Machine-learning estimates, not calculations

## Nb3Sn(111) [Pm-3n]/PbTi3O7(101) [P2_1/m]
ML-r2SCAN+rVV10 results
remark: this method failed a lab check: work of separation
work of separation: 1.9 J/m²

## Ti2AlN(0001) [P6_3/mmc]/RbLuO2(10-14) [R-3m]
ML-r2SCAN+rVV10 results
remark: this method failed a lab check: work of separation
work of separation: 1 J/m²

## Be(0001) on Sb2O3(100) (valentinite structure)
ML-r2SCAN+rVV10 results
remark: this method failed a lab check: a work of adhesion's change between two substrates
work of separation: 0.2 J/m²

## P-421c Pd4S(100) on I41/amd Mo2N(101)
ML-r2SCAN+rVV10 results
work of separation: 4.9 J/m²

## P-4m2 InGaSb2(001) [zincblende (100)] on Pm-3m PbTiO3(100)
ML-r2SCAN+rVV10 results
work of separation: 0.8 J/m²

## Cmcm ZrSi2(010) on F-43m AlSb(110)
ML-r2SCAN+rVV10 results
remark: this method failed a lab check: work of separation
work of separation: 1.8 J/m²

## Fd-3m YNi2(110) on Fm-3m NdSe(100)
ML-r2SCAN+rVV10 results
work of separation: 2 J/m²

## Pd4S(001) [P-42_1c]/TbMg(100) [Pm-3m]
ML-r2SCAN+rVV10 results
work of separation: 4.3 J/m²

## ZrB2(0001) [P6/mmm]/MoB(001) [I4_1/amd]
ML-r2SCAN+rVV10 results
work of separation: 5.2 J/m²

## Pm-3m SrHg(100) on Fd-3m Ge(100)
ML-r2SCAN+rVV10 results
remark: this method failed a lab check: work of separation
work of separation: 2.7 J/m²

## Pm(0001) [P6_3/mmc]/Cr5B3(112) [I4/mcm]
ML-r2SCAN+rVV10 results
work of separation: 3.7 J/m²

## BN(110) [F-43m]/BaS3(101) [P-42_1m]
ML-r2SCAN+rVV10 results
work of separation: 0.6 J/m²

## AlInN2(010) [Pmc2_1] [wurtzite (10-10)]/BP(111)B [F-43m]
ML-r2SCAN+rVV10 results
work of separation: 2.9 J/m²

## AgYTe2(001) [P-42_1m]/CdO(100) [Fm-3m]
ML-r2SCAN+rVV10 results
work of separation: 0.9 J/m²

## Pnma Ni3B(010) on P6/mmm HfB2(10-11)
ML-r2SCAN+rVV10 results
work of separation: 5.1 J/m²

## Fm-3m TiN(100) on Fm-3m Rb2S(111)
ML-r2SCAN+rVV10 results
remark: this method failed a lab check: work of separation
work of separation: 0.3 J/m²

## RbLuSe2(10-14) [R-3m]/NaBr(110) [Fm-3m]
ML-r2SCAN+rVV10 results
work of separation: 0.4 J/m²

## Fm-3m ScB12(110) on Fm-3m YB12(110)
ML-r2SCAN+rVV10 results
work of separation: 6.2 J/m²

## Ce(111) on IrSi(011) (MnP structure)
ML-r2SCAN+rVV10 results
remark: this method has passed no lab check, and failed one on pairs that react
work of separation: 3.7 J/m²

## K(110) on OsB2(210) (ruthenium diboride structure)
ML-r2SCAN+rVV10 results
remark: this method has passed no lab check, and failed one on pairs that react
work of separation: 1.4 J/m²

## PdCu3(100) [Pm-3m]/Rb2SnCl6(111) [Fm-3m]
ML-r2SCAN+rVV10 results
remark: this method failed a lab check: work of separation
work of separation: 1 J/m²

## Ti2InN(0001) [P6_3/mmc]/CaCd2P2(0001) [P-3m1]
ML-r2SCAN+rVV10 results
remark: this method failed a lab check: work of separation
work of separation: 2.4 J/m²

## YAg(100) [Pm-3m]/HfO2(100) [P4_2/nmc]
ML-r2SCAN+rVV10 results
remark: this method failed a lab check: work of separation
work of separation: 2.4 J/m²

## W2C(101) [Pbcn]/TbVO4(100) [I4_1/amd]
ML-r2SCAN+rVV10 results
remark: this method failed a lab check: work of separation
work of separation: 2.1 J/m²